Every entry in this file is a machine-learned estimate of what the listed functional would return, not a calculated or measured result. Some random noise has been added.

At the ML-predicted HSE06 level, the total neutral-cluster binding energy for a single B2V defect in silicon is 1.71 eV.
According to ML-predicted HSE06, the pair binding energy (neutral charge states, negative if unbound) for interstitial B and Ni at a site normally held by Si in adjacent positions in the SiGe (F-43m) lattice equals 3.0 eV.
For a single Ge vacancy in the first coordination shell of Hf on the Ge sublattice in SiGe (F-43m), we find the ML-predicted HSE06 association energy (energy released on pairing, with all species neutral) to be 2.8 eV.
The ML-predicted HSE06 data give the neutral binding energy (referenced to the two isolated neutral defects, positive if pairing is favoured) for Na on the Ge sublattice with Si on a host lattice site as its nearest neighbour in germanium as 0.4 eV.
Checked the ML-predicted HSE06 pair binding energy (neutral charge states, negative if unbound) for the 1NN complex of N on the Ge sublattice with the H_i defect in SiGe, ordered as zinc blende (the real alloy is random) and got about 2.4 eV.
For the sequential binding energy (energy with which the preformed neutral cluster holds one further neutral interstitial) of the SeV complex in Si (Fd-3m) after capturing a single Sc interstitial, ML-predicted HSE06 yields about 3.3 eV.
The incremental interstitial binding energy for one Al atom in an interstitial position attached to a vacancy with two Zn on neighbouring lattice sites in Si (remark: all defects neutral), according to ML-predicted HSE06, is 3.95 eV.
Applied to the Ti_i defect added to the dopant-decorated vacancy ZnV in Ge (Fd-3m), ML-predicted HSE06 gives the neutral-interstitial binding energy as 2.9 eV.
Estimated pair binding strength (energy by which the neutral pair lies below its separate neutral constituents) for an interstitial C atom and a single Pt interstitial side by side in SiGe, ordered as zinc blende (the real alloy is random) (ML-predicted HSE06): 1.1 eV.
With ML-predicted HSE06, the pairwise binding energy for a pair of adjacent defects in Si comprising the Ag interstitial and Br on the Si sublattice (remark: all defects neutral) is about 1.30 eV.
In the case of a single O interstitial as a nearest neighbour of the Fe_i defect in SiGe, the neutral-state binding energy from ML-predicted HSE06 is 0.3 eV.
Next is the nearest-neighbour configuration of C substituting for Ge and Ba on a host lattice site in germanium, where ML-predicted HSE06 puts the neutral-state binding energy at about 1.5 eV.
The ML-predicted HSE06 value of the sequential binding energy (energy with which the preformed neutral cluster holds one further neutral interstitial) for interstitial N trapped by a vacancy whose nearest neighbours include one S in Si is about 4.3 eV.
ML-predicted HSE06 predicts the binding energy (drop in energy from two distant neutral defects to one neutral pair) for a complex of a single Sr atom replacing Ge and an interstitial Ni atom at nearest-neighbour separation in SiGe, ordered as zinc blende (the real alloy is random) to be 2.4 eV.
In ML-predicted HSE06, the pairing energy (isolated neutral defects minus neutral pair, positive if bound) associated with the Ca_Si substitutional defect immediately neighbouring the Fe-on-Si substitution in SiGe, ordered as zinc blende (the real alloy is random) is 1.05 eV.
The ML-predicted HSE06 data give the interstitial trapping energy (energy before capture minus energy after, neutral charge states throughout) for an interstitial Ti atom held at the vacancy-centred Bi3V cluster in germanium as 1.4 eV.
For the pair binding energy (energy of the isolated neutral defects minus that of the neutral pair) for the nearest-neighbour pair of Mo at a site normally held by Si and the H-on-Si substitution in silicon, the ML-predicted HSE06 value is about 2.3 eV.
Modelling a pair of adjacent defects in Ge comprising an interstitial Cu atom and one Co atom in an interstitial position (remark: all defects neutral) with ML-predicted HSE06, one finds that the defect-pair binding energy is about 0.7 eV.
